Estimates, from a fitted model

# ML-estimated lattice constant a [Å]
DySi2Os2 (I4/mmm), 4.106
ZnBeH4O4 (I4_1/acd), 9.81
Zr6.22Mn0.73Br1.845I0.205 (P-62m), 8.87
Co3P (tricobalt phosphide) (P6_3/mmc), 8.36
potassium chromium phosphide K2Cr3P3 (P-6m2), 4.098
Li9N2S2 (Pm-3m), 3.918
strontium sodium nitride Sr2Na2N3 (P6_3/mmc), 4.688
zirconium aluminum lead carbide Zr2Al0.08Pb0.92C (P6_3/mmc), 3.378